ZnxCd1−xSe (x = 0.6875)/ZnxMg1−xSe (x = 0.8125) heterostructure on ZnSe(001) | ML-HSE06 with spin–orbit coupling (remark: this method failed a lab check) | conduction band offset Ec(second layer) − Ec(first layer): 0.36 eV
CdxMg1−xS (x = 0.75)/InxGa1−xAs (x = 0.9375) heterostructure on InP(110) | ML-HSE06 with spin–orbit coupling (remark: this method failed a lab check) | conduction band offset Ec(second layer) − Ec(first layer): -0.40 eV
AlxGa1−xAs (x = 0.1875)/Si1−xGex (x = 0.03125) heterostructure on Ge(110) | ML-HSE06 with spin–orbit coupling (remark: this method failed a lab check) | conduction band offset Ec(second layer) − Ec(first layer): -0.52 eV
InAs0.1875P0.8125/Al0.5Ga0.5As0.4375P0.5625 on Ge(110) | ML-HSE06 with spin–orbit coupling (remark: this method failed a lab check) | conduction band offset Ec(second layer) − Ec(first layer): 0.45 eV
InAs1−xPx (x = 0.5625)/ZnTe heterostructure on GaAs(001) | ML-HSE06 with spin–orbit coupling (remark: this method failed a lab check) | conduction band offset Ec(second layer) − Ec(first layer): 0.98 eV
Si0.5625Ge0.34375Sn0.09375/Si1−xGex (x = 0.4375) heterostructure on Si0.625Ge0.375(001) | ML-HSE06 with spin–orbit coupling (remark: this method failed a lab check) | conduction band offset Ec(second layer) − Ec(first layer): 0.03 eV
InxGa1−xP (x = 0.5)/HgxZn1−xS (x = 0.125) heterostructure on Zn0.9375Cd0.0625S(110) | ML-HSE06 with spin–orbit coupling (remark: this method failed a lab check) | conduction band offset Ec(second layer) − Ec(first layer): 0.11 eV
AlxGa1−xAs (x = 0.875)/Ge heterostructure on MgS(001) | ML-HSE06 with spin–orbit coupling (remark: this method failed a lab check) | conduction band offset Ec(second layer) − Ec(first layer): -0.03 eV
CdxMg1−xSe (x = 0.375)/MgSe heterostructure on GaAs(110) | ML-HSE06 with spin–orbit coupling (remark: this method failed a lab check) | conduction band offset Ec(second layer) − Ec(first layer): 0.51 eV
In0.1875Ga0.8125As0.5Sb0.5/In0.625Ga0.375As0.5Sb0.5 heterostructure on InAs(001) | ML-HSE06 with spin–orbit coupling (remark: this method failed a lab check) | conduction band offset Ec(second layer) − Ec(first layer): -0.08 eV
In0.125Ga0.875As0.1875Sb0.8125/InAs0.125P0.5625Sb0.3125 heterostructure on GaSb(001) | ML-HSE06 with spin–orbit coupling (remark: this method failed a lab check) | conduction band offset Ec(second layer) − Ec(first layer): -0.25 eV
InxGa1−xAs (x = 0.9375)/In0.125Al0.875As0.1875Sb0.8125 heterostructure on In0.125Al0.875Sb(001) | ML-HSE06 with spin–orbit coupling (remark: this method failed a lab check) | conduction band offset Ec(second layer) − Ec(first layer): 1.38 eV
InP/In0.4375Al0.5Ga0.0625P on GaAs(001) | ML-HSE06 with spin–orbit coupling (remark: this method failed a lab check) | conduction band offset Ec(second layer) − Ec(first layer): 0.30 eV
InxAl1−xN (x = 0.25)/InxAl1−xN (x = 0.1875) heterostructure on ZnO(0001) | ML-HSE06 with spin–orbit coupling (remark: this method failed a lab check) | conduction band offset Ec(second layer) − Ec(first layer): 0.24 eV
In0.625Al0.375As0.375Sb0.625/InAs1−xPx (x = 0.75) heterostructure on GaSb(001) | ML-HSE06 with spin–orbit coupling (remark: this method failed a lab check) | conduction band offset Ec(second layer) − Ec(first layer): -0.47 eV
In0.1875Al0.0625Ga0.75As/In0.375Al0.0625Ga0.5625As0.125P0.875 heterostructure on Al0.8125Ga0.1875As(110) | ML-HSE06 with spin–orbit coupling (remark: this method failed a lab check) | conduction band offset Ec(second layer) − Ec(first layer): 0.29 eV
AlxGa1−xP (x = 0.875)/AlxGa1−xP (x = 0.75) heterostructure on GaAs(110) | ML-HSE06 with spin–orbit coupling (remark: this method failed a lab check) | conduction band offset Ec(second layer) − Ec(first layer): 0.06 eV
AlAs/InP on InP(001) | ML-HSE06 with spin–orbit coupling (remark: this method failed a lab check) | conduction band offset Ec(second layer) − Ec(first layer): -0.33 eV
AlxGa1−xN (x = 0.4375)/In0.1875Al0.4375Ga0.375N heterostructure on Al0.6875Ga0.3125N(0001) | ML-HSE06 with spin–orbit coupling (remark: this method failed a lab check) | conduction band offset Ec(second layer) − Ec(first layer): -0.63 eV
AlAs1−xSbx (x = 0.4375)/ZnSe1−xTex (x = 0.25) heterostructure on InP(001) | ML-HSE06 with spin–orbit coupling (remark: this method failed a lab check) | conduction band offset Ec(second layer) − Ec(first layer): -0.31 eV
In0.625Al0.25Ga0.125As/InxGa1−xAs (x = 0.3125) heterostructure on InP(001) | ML-HSE06 with spin–orbit coupling (remark: this method failed a lab check) | conduction band offset Ec(second layer) − Ec(first layer): -0.17 eV
MgS0.4375Se0.5625/In0.25Al0.75As0.8125P0.1875 on Zn0.3125Cd0.6875Se(110) | ML-HSE06 with spin–orbit coupling (remark: this method failed a lab check) | conduction band offset Ec(second layer) − Ec(first layer): -0.15 eV
Ge/InxAl1−xAs (x = 0.6875) heterostructure on InP(001) | ML-HSE06 with spin–orbit coupling (remark: this method failed a lab check) | conduction band offset Ec(second layer) − Ec(first layer): 0.12 eV
ZnO/InxAl1−xN (x = 0.25) heterostructure on GaN(0001) | ML-HSE06 with spin–orbit coupling (remark: this method failed a lab check) | conduction band offset Ec(second layer) − Ec(first layer): 0.46 eV